Estimated by a model fitted to DFT

crystal  functional  interfacial work of separation [J m-2]
I4/mcm Zr2Ni(101) on P-3m1 Ti2O(0001)  surrogate r2SCAN+rVV10  3.9